Machine-learning estimates, not calculations

When an In_Y-C_O pair in cubic Y₂O₃ in Ia3̄, #206 is calculated with estimated DFT-HSE06, the Eb for neutral defects (positive if bound) is 0.93 eV.

We ran ML-predicted DFT-HSE06 on an Oᵢ-Be_In pair in cubic In₂O₃ and found that its Eb for (Be_In-Oᵢ)⁻¹ from Be_In⁻¹ + Oᵢ⁰ (positive if bound) is 0.8 eV.

We ran estimated DFT-HSE06 on a Mg_C-Ga_C pair in diamond (C) and found that its Eb for (Ga_C-Mg_C)⁺² from Ga_C⁺¹ + Mg_C⁺¹ (positive if bound) is 4.7 eV.

We ran estimated DFT-HSE06 on a Cᵢ-Zr_Ga pair in Ga1 N1 and found that its Eb for (Zr_Ga-Cᵢ)⁺¹ from Zr_Ga⁺¹ + Cᵢ⁰ (positive if bound) is 0.54 eV.

When Lu on Hf's site next to W on Hf's site in HfO2 in Pca21 is calculated with estimated DFT-HSE06, the Eb for (Lu_Hf-W_Hf)⁻⁵ from Lu_Hf⁻¹ + W_Hf⁻⁴ (positive if bound) is -0.38 eV.

When Y on Zr's site next to Zn on Zr's site in HfZrO4 in Pc (an ordered alloy) is calculated with ML-DFT-HSE06, the Eb for (Y_Zr-Zn_Zr)⁰ from Y_Zr⁻¹ + Zn_Zr⁺¹ (positive if bound) is 0.81 eV.

When Ga on O's site next to Lu on Ga's site in beta-Ga2O3 in C2/m is calculated with surrogate DFT-HSE06, the Eb for (Ga_O-Lu_Ga)⁻¹ from Ga_O⁻¹ + Lu_Ga⁰ (positive if bound) is -0.08 eV.

We ran ML-predicted DFT-HSE06 on vanadium in an interstitial position adjacent to a Ta dopant on an Al site in Al1 N1 and found that its Eb for EF at the CBM (positive if bound) is 1.78 eV.

We ran ML-DFT-HSE06 on a Ti_W-O_S pair in 2H-WS₂ in P6₃/mmc, #194 and found that its Eb for (O_S-Ti_W)⁻² from O_S⁰ + Ti_W⁻² (positive if bound) is 0.29 eV.

When a Nᵢ-Mnᵢ pair in alpha-Al₂O₃ in R3̄c, #167 is calculated with estimated DFT-HSE06, the Eb for (Mnᵢ-Nᵢ)⁺² from Mnᵢ⁺² + Nᵢ⁰ (positive if bound) is 1.42 eV.

We ran estimated DFT-HSE06 on a Zn_Sn-Y_Sn pair in rutile SnO₂ in P4₂/mnm, #136 and found that its Eb for (Y_Sn-Zn_Sn)⁺¹ from Y_Sn⁰ + Zn_Sn⁺¹ (positive if bound) is 1.19 eV.

When Cu on Si's site next to interstitial Na in diamond cubic Si in Fd-3m is calculated with estimated DFT-HSE06, the Eb for (Cu_Si-Naᵢ)⁻¹ from Cu_Si⁻² + Naᵢ⁺¹ (positive if bound) is 1.15 eV.

When an I_Te-Be_Cd pair in Cd1 Te1 is calculated with ML-DFT-HSE06, the Eb for (Be_Cd-I_Te)⁺¹ from Be_Cd⁰ + I_Te⁺¹ (positive if bound) is 0.01 eV.

We ran ML-estimated DFT-HSE06 on a Li_W-Cl_Se pair in 2H-WSe₂ and found that its Eb for (Cl_Se-Li_W)⁻³ from Cl_Se⁰ + Li_W⁻³ (positive if bound) is 2.05 eV.

When C on B's site next to Ni on B's site in h-BN in P63/mmc is calculated with surrogate DFT-HSE06, the Eb for (C_B-Ni_B)⁺¹ from C_B⁺¹ + Ni_B⁰ (positive if bound) is 0.43 eV.

When Si on Ge's site next to interstitial Be in diamond-cubic Ge in Fd-3m is calculated with surrogate DFT-HSE06, the Eb for neutral defects (positive if bound) is 0.26 eV.

We ran estimated DFT-HSE06 on a Si_Zr-Al_Zr pair in monoclinic ZrO₂ in P2₁/c, #14 and found that its Eb for neutral defects (positive if bound) is 0.79 eV.

When a Re_La-Be_La pair in hexagonal La₂O₃ in P3̄m1, #164 is calculated with ML-predicted DFT-HSE06, the Eb for (Be_La-Re_La)⁺² from Be_La⁻¹ + Re_La⁺³ (positive if bound) is 1.05 eV.

When a Hᵢ-Clᵢ pair in cubic Sc₂O₃ in Ia3̄, #206 is calculated with estimated DFT-HSE06, the Eb for neutral defects (positive if bound) is 2.41 eV.

When a Feᵢ-Ta_Ga pair in As1 Ga1 is calculated with surrogate DFT-HSE06, the Eb for EF at the CBM (positive if bound) is 0.36 eV.

When a Crᵢ-F_O pair in Mg1 O1 is calculated with ML-predicted DFT-HSE06, the Eb for neutral defects (positive if bound) is 0.69 eV.

When a La_Ga-K_Ga pair in CuAu-I ordered InGaAs₂ (long-range-ordered alloy) is calculated with surrogate DFT-HSE06, the Eb for (K_Ga-La_Ga)⁻¹ from K_Ga⁻¹ + La_Ga⁰ (positive if bound) is 0.07 eV.

When a Si_S-Nb_Mo pair in 2H-MoS₂ is calculated with ML-predicted DFT-HSE06, the Eb for EF at the VBM (positive if bound) is 0.22 eV.

We ran ML-predicted DFT-HSE06 on an Y_In-Sn_In pair in In1 P1 and found that its Eb for (Sn_In-Y_In)⁺¹ from Sn_In⁺¹ + Y_In⁰ (positive if bound) is 0 eV.